Estimated by a model fitted to DFT

Compound & System & Theory & Binding energy (positive if they attract) (between neutral defects) [eV] \\
\hline
tetragonal stannous oxide & nearest-neighbor Ge$_\text{Sn}$–Mg$_\text{Sn}$ pair & ML-estimated HSE06 hybrid DFT & 0.08 \\